ML-DFT-r2SCAN gives Co4Ga11Zn2Y2Ba4 (P-4, no. 81) a net spin moment of 0.001 μB/atom.